| formula | space group | system | functional | remark | result |
|---|---|---|---|---|---|
| RuMo/HfO2 interface | - | - | ML-DFT-r2SCAN | a learned potential made the glass | work of separation W_sep without relaxation 2.54 J/m² |
| amorphous Sb56La32W12 oxide | - | - | ML-DFT-r2SCAN | a learned potential made the glass | static dielectric constant ε0 16.6 |
| Ca2LaCu2Sn2S | R-3m | - | ML-DFT-PBEsol | - | electrical resistivity at 300 K 39.4 μΩ-cm |
| MgCdTe2 | P-4m2 | Te vacancy | ML-DD-RSH-CAM | further charges may be stable | (0/−) level relative to the valence band maximum 2.57 eV |
| Ca2(SeO3)2·H2O | Pbcn, No. 60 | - | ML-DFT-r2SCAN | - | conduction-band effective mass 2.45 m_0 |
| La3Si/ZrO2 interface, with 4.5 O/nm² at the interface | - | - | ML-DFT-r2SCAN | a learned potential made the glass | work of separation W_sep without relaxation 4.06 J/m² |
| Mg2Sc3MnON5 | Pm, No. 6 | - | ML-DFT-HSE06 | - | estimated bandgap energy 1.42 eV |
| CaNiW2O8 | P1, No. 1 | - | ML-r²SCAN+U | without LO-TO splitting | ω_max(Γ) 942 cm^-1 |
| VSn2 on 3C-SiC(001) | - | - | ML-r²SCAN with HSE06 band edges | this method failed a lab check | Schottky barrier height for electrons 0.41 eV |
| GeTaVO6 | P-421m | - | ML-HSE06, on the structure from r²SCAN | - | ε∞ 4.74 |
| MnNiGe | Cmcm | - | ML-DFT-r2SCAN | - | estimated bandgap energy 0.00 eV |
| crystalline Mo3VN4 on amorphous Al2O3 | - | - | ML-DFT-r2SCAN | a learned potential made the glass; this method failed a lab check | EWF 3.75 eV |
| P21/c HfO2(11-1) on Fm-3m Li2O(111) | - | - | ML-r²SCAN+rVV10 with HSE06 band edges | - | hole barrier from the film into the substrate -1.11 eV |
| Sc2NiTiO6 | R-3, No. 148 | - | ML-r²SCAN+U | - | effective mass of a hole (m*h) 4.1 m_0 |
| amorphous 32.5La2O3·53HfO2·14.6TiO2 | - | - | ML-r²SCAN+rVV10 | a learned potential made the glass | per-atom formation energy -3.73 eV/atom |
| InAs–In0.8125Ga0.1875As0.5P0.5 heterointerface, coherently strained to (001)-oriented In0.8125Ga0.1875P | - | - | ML-HSE06 + SOC | this method failed a lab check | electron barrier from the first layer into the second layer 0.29 eV |
| ZnO–AlxGa1−xN (x = 0.75) heterointerface, coherently strained to (0001)-oriented GaN | - | - | ML-HSE06 + SOC | this method failed a lab check | hole barrier from the first layer into the second layer 0.53 eV |
| GaAs–ZnS0.5Se0.25Te0.25 heterointerface, coherently strained to (110)-oriented Ge | - | - | ML-HSE06 + SOC | this method failed a lab check | hole barrier from the first layer into the second layer 0.71 eV |
| Zr5Hf2F13 | P63/mmc, No. 194 | - | ML-DFT-r2SCAN | - | estimated bandgap energy 0.29 eV |
| rhombohedral AlF3(01-12) covered by rock-salt KI(110) | - | - | ML-r²SCAN+rVV10 with HSE06 band edges | - | hole barrier from the film into the substrate 5.52 eV |
| trigonal SiTe2(01-11) on a cubic InP(110) substrate | - | - | ML-r²SCAN+rVV10 | this method failed a lab check | work per unit area to separate the interface into two free surfaces 0.61 J/m² |
| Cs2ZnTiS4 | Fddd, No. 70 | T = 300 K | ML-DFT-r2SCAN | - | isotopically pure lattice thermal conductivity 0.80 W/(m K) |
| AgGaS2 | Pmn21 | - | ML-DFT-r2SCAN | - | r2SCAN-calculated ε_inf 6.96 |
| amorphous 89.5SiO2·10.5Sc2O3 | - | - | ML-DFT-r2SCAN | a learned potential made the glass | estimated bandgap with tail states 4.50 eV |